Machine-learning estimates, not calculations

When Pm-3n V3Sb(110) on P3221 SiO2(01-11) is calculated with estimated r²SCAN+rVV10 (remark: this method failed a lab check: work of separation), the work of separation is 2.9 J/m². We ran estimated r²SCAN+rVV10 on P42/mnm IrO2(101) on P4/mmm TiAl(110) and found that its work of separation is 5.2 J/m². We ran estimated r²SCAN+rVV10 on AuSn(0001) covered by V6C5(0001) and found that its work of separation is 2.7 J/m². When LaCuOSe(102) covered by TiAl(001) is calculated with estimated r²SCAN+rVV10 (remark: this method failed a lab check: work of separation), the work of separation is 2.4 J/m². We ran estimated r²SCAN+rVV10 on Bi2Al4O9(010) covered by SnO2(100) and found that its work of separation is 0.3 J/m². We ran estimated r²SCAN+rVV10 on CuAlTe2(001) covered by TaN(10-10) (P-6m2) (remark: this method failed a lab check: work of separation) and found that its work of separation is 0.4 J/m². We ran estimated r²SCAN+rVV10 on Cmcm NbB(001) on I41/amd TaBO4(110) (remark: this method failed a lab check: work of separation) and found that its work of separation is 1.8 J/m². We ran estimated r²SCAN+rVV10 on R-3m RbTbS2(10-14) on P42/mnm TiO2(100) and found that its work of separation is 0.7 J/m². We ran estimated r²SCAN+rVV10 on R-3m Y2C(0001) on Fm-3m Co2MnSn(111) and found that its work of separation is 3.6 J/m². We ran estimated r²SCAN+rVV10 on Y6WO12(11-20) covered by NiGe(101) (remark: this method failed a lab check: work of separation) and found that its work of separation is 1.1 J/m². We ran estimated r²SCAN+rVV10 on Hf3Ge(100) covered by TiSb2(101) and found that its work of separation is 2.9 J/m². We ran estimated r²SCAN+rVV10 on Fm-3m Na2Se(110) on R-3c AlF3(10-14) and found that its work of separation is 1 J/m². When BaSiO3(001) covered by SnSe(100) (Pnma) is calculated with estimated r²SCAN+rVV10, the work of separation is 0.5 J/m². We ran estimated r²SCAN+rVV10 on BaSrTi2O6(100) [perovskite (110)] covered by trigonal Si3N4(10-10) and found that its work of separation is 2.4 J/m². When SrMoO4(001) covered by SrTiN2(001) is calculated with estimated r²SCAN+rVV10, the work of separation is 0.8 J/m². When Na2S(111) covered by AgScSe2(10-10) is calculated with estimated r²SCAN+rVV10, the work of separation is 0.3 J/m².